Estimated by a model fitted to DFT

Q: What does ML-estimated HSE06 give for a Li interstitial beside Al substituting for Si in quartz (SiO2) (P3221) (remark: shallow levels aren't counted)?
A: The 0/-2 level, VBM-referenced is 7.54 eV.

Q: What does ML-HSE06 give for the Ca_Hf-S_O complex in HfO2 (Pca21)?
A: The binding energy of the complex formed via Ca_Hf(0) + S_O(+6) → Ca_Hf–S_O(+6) is 2.43 eV.